Estimated by a model fitted to DFT

Calculations on Ba(110) on ZrO2(001) (baddeleyite structure) with ML-r²SCAN+rVV10 (remark: this method failed a lab check: a work of adhesion's change between two substrates) yield a work of separation of 1.24 J/m².

Calculations on Pnma Cr3C2(100) on Pm-3m ErMg(100) with ML-r²SCAN+rVV10 yield a work of separation of 3.71 J/m².

With ML-r²SCAN+rVV10, we obtain for Amm2 KNbO₃(100) covered by Pa3̄ CuS₂(100) (remark: this method failed a lab check: work of separation) a work of separation of 0.37 J/m².

With ML-r²SCAN+rVV10, we obtain for Fd3̄m YNi₂(110) covered by Pm3̄m SmRh(110) a work of separation of 3.15 J/m².